Machine-learning estimates, not calculations

Calculations on substitutional Se paired with an interstitial Li atom in Si with surrogate HSE06 (remark: shallow levels aren't counted) yield a transition level below conduction band (+2/+1) of 0.96 eV.